Neural-network predictions for real and hypothetical materials.

With ML-GW (G0W0 from r²SCAN), we obtain for ZnY2S4 in Fd-3m an estimated energy gap of 2.17 eV. Calculations on Pd2CrSe4 in P4122 with ML-HSE06 yield an estimated energy gap of 0.00 eV. With ML-HSE06, we obtain for Sr2Mg2AsPO in P21/m an estimated energy gap of 2.14 eV. Calculations on Mn3In4Ge2I19Br3 in I4/m with ML-HSE06+D3 yield an estimated energy gap of 2.22 eV. With ML-HSE06+D3, we obtain for Cd2MgO3 in P-3m1 an estimated energy gap of 2.19 eV. Calculations on CaV2AsP3O14 in P-3m1 with ML-HSE06 yield an estimated energy gap of 2.58 eV. With ML-HSE06+D3, we obtain for Sr2HgAsP in Cmc21 an estimated energy gap of 0.76 eV. With ML-HSE06, we obtain for Ca2SmVO6 in C2/c (remark: 4f levels left out) an estimated energy gap of 4.03 eV. With ML-HSE06, we obtain for TiNi2Ge2O8 in R-3m an estimated energy gap of 3.94 eV. Calculations on Cs2Cu2MgS4 in Pnna with an ML model of an optimally tuned hybrid with spin-orbit coupling yield an estimated energy gap of 2.34 eV. Calculations on CdCu4O5 in I-4 with ML-HSE06+D3 yield an estimated energy gap of 2.57 eV. With ML-HSE06, we obtain for NiIn2Te4 in R-3m an estimated energy gap of 1.04 eV. Calculations on CsOPu2S4 in Cmcm with ML-HSE06 yield an estimated energy gap of 0.04 eV. With ML-HSE06, we obtain for Ge3O4 in P42/mbc an estimated energy gap of 3.18 eV. Calculations on Bi2OS2 in P3m1 with ML-HSE06 yield an estimated energy gap of 1.61 eV. Calculations on GaCu3Ag2Te2Se2 in C2 with ML-DD-r²SCANH with spin-orbit coupling yield an estimated energy gap of 0.67 eV.